Q: What does an ML model of a dielectric-dependent hybrid+SOC give for a Ba$_x$Sr$_{1-x}$ZrO$_3$ (x = 0.5)/KNbO$_3$ heterostructure, pseudomorphic on Ba$_{0.5}$Ca$_{0.5}$TiO$_3$(001) (remark: this method failed a lab check)?
A: The conduction band offset (KNbO$_3$ relative to Ba$_{0.5}$Sr$_{0.5}$ZrO$_3$) is -2.24 eV.

Task: estimate the ML-r2SCAN with HSE06 band edges result for an Ag antisite on the Cd site in wurtz-stannite AgCd$_2$GaS$_4$ (remark: further charges may be stable).
Answer: charge-state transition level (0/−1) referenced to the VBM 0.66 eV

Task: estimate the ML-DFT-r2SCAN result for Ba2MgCu2ZnO6 (P-1).
Answer: conduction-band effective mass 3.3 mₑ

Task: estimate the ML-r2SCAN+rVV10 result for Gd2 Os1 Rh6 Sn2 Te6 (Pmm2).
Answer: heat of formation -0.63 eV atom⁻¹

Q: What does ML-r2SCAN+rVV10 give for a-Ge–Se–S (32 at.% Ge, 58 at.% Se and 10 at.% S) (remark: a learned potential made the glass)?
A: The Young's modulus of elasticity is 15.1 GPa.

Q: What does an ML model of the study of a defect (r2SCAN+rVV10, against HSE06's band edges) give for the H interstitial in Ag2 Cd1 S2 Se2 Sn1 (C2) (remark: further charges may be stable)?
A: The energy of formation of the defect with the Fermi energy at the gap centre, in the growth limit that favours it is 1.07 eV.

Q: What does ML-DFT-r2SCAN give for Ca1 F6 Mn2 (P-3m1)?
A: The G is 31.3 GPa.

Task: estimate the ML-DFT-r2SCAN result for Na2SrCeO4 (C2/c).
Answer: heat of formation -2.75 eV atom⁻¹

Task: estimate the ML-DFT-r2SCAN result for the Al2 Ge1 O5 (100) surface (Cmcm).
Answer: valence band maximum below the vacuum level 7.00 eV

Task: estimate the ML-DFT-r2SCAN result for Ag1 Ba1 La1 Si3 (I4).
Answer: G 41.8 GPa

Q: What does ML-DFT-r2SCAN give for the Ag1 Br1 Sb2 Te3 (100) surface (P2$_1$/m)?
A: The meta-GGA (r2SCAN) adsorption energy for *F is 0.45 eV.

Q: What does ML-r2SCAN+rVV10 with HSE06 band edges give for Cmcm TaB(010) on F-43m ZnSe(100), fit 2 (remark: this method failed a lab check)?
A: The φ$_{Bn}$ is 1.07 eV.